BaK2Se4 (space group P21/m) was studied in ML-r²SCAN+rVV10, where its hole effective mass equals 1.54 m0.

Within ML-r²SCAN+rVV10, ScInBa2Te5 (space group Cmc2_1) is found to have a hole effective mass of 0.75 m0.

Within ML-r²SCAN, La3SbO3 (space group C2/m) is found to have a hole effective mass of 0.42 m0.

AgCo2LiSe4 (space group P-1) was studied in ML-r²SCAN, where its hole effective mass equals 1.13 m0.

MgSrBaAsP (space group Cc) was studied in ML-r²SCAN+rVV10, where its hole effective mass equals 0.74 m0.

Within ML-r²SCAN+U, Fe2Cr2SF6 (space group I4/mcm) is found to have a hole effective mass of 7.5 m0.

Within ML-r²SCAN, Bi3NaS5 (space group C2/c) is found to have a hole effective mass of 0.90 m0.

Within ML-r²SCAN+rVV10, C11H17N3F4Se (space group P-1) is found to have a hole effective mass of 10.4 m0.

Within ML-r²SCAN, Y3TlRb4O8 (space group R-3m) is found to have a hole effective mass of 2.07 m0.

Within ML-r²SCAN+U, CoInB2O6 (space group R-3) is found to have a hole effective mass of 2.76 m0.

Within ML-r²SCAN+rVV10, averaged at 300 K, Al3CaTlSi5O16 (space group P-1) is found to have an avg. m_h* of 9.7 m0.

Sr2Cs2O3 (space group I4_1/amd) was studied in ML-r²SCAN, where its hole effective mass equals 2.59 m0.

ZnF2 (space group P4_2/mnm) was studied in ML-r²SCAN, where its hole effective mass equals 2.34 m0.

Nb3BiGd12O28 (space group C2/m) was studied in ML-r²SCAN, where its hole effective mass equals 5.6 m0.

K3Re2NCl10 (space group I4/mmm) was studied in ML-r²SCAN+rVV10, where its hole effective mass equals 5.1 m0.

Within ML-r²SCAN+U, PuCsBr2Cl6 (space group P-1) is found to have a hole effective mass of 6.1 m0.

Sn4Ag4Zr2Se5S5 (space group C2/m) was studied in ML-r²SCAN, where its hole effective mass equals 0.45 m0.

Within ML-r²SCAN+rVV10, CsErSiS4 (space group P212121) is found to have a hole effective mass of 1.99 m0.

Mg2Ag3AsO6 (space group Pca2_1) was studied in ML-r²SCAN, where its hole effective mass equals 2.45 m0.

Within ML-r²SCAN, Ca3SrBa2Ge3 (space group Pmn2_1) is found to have a hole effective mass of 0.72 m0.

Within ML-r²SCAN+rVV10, Ba2SeS (space group R3c) is found to have a hole effective mass of 1.14 m0.

Within ML-r²SCAN, RbAuS2O8 (space group P2_1/c) is found to have a hole effective mass of 9.8 m0.

Within ML-r²SCAN+rVV10, CsCuThO3 (space group Cmcm) is found to have a hole effective mass of 3.6 m0.

Within ML-r²SCAN+rVV10, PdRbPb2Br8 (space group P2/m) is found to have a hole effective mass of 1.41 m0.

SrSn2Sb6Te12 (space group P23) was studied in ML-HSE06 + spin-orbit coupling, where its hole effective mass equals 0.46 m0.

C9H13N3O3 (space group P-1) was studied in ML-r²SCAN+rVV10, where its hole effective mass equals 8.6 m0.

Within ML-r²SCAN+U+rVV10, MnSnI4 (space group C2/m) is found to have a hole effective mass of 0.85 m0.

Rb2WS4 (space group Pnma) was studied in ML-r²SCAN+rVV10, where its hole effective mass equals 1.60 m0.

CePbK2S4 (space group P2/m) was studied in ML-r²SCAN+rVV10, where its hole effective mass equals 1.04 m0.

Within ML-r²SCAN+rVV10, C6H5N2F (space group P-1) is found to have a hole effective mass of 6.3 m0.

Ta2Zn2O7 (space group Fd-3m) was studied in ML-r²SCAN, where its hole effective mass equals 1.98 m0.

CeSrTl2S4 (space group P2_12_12_1) was studied in ML-r²SCAN+rVV10, where its hole effective mass equals 0.95 m0.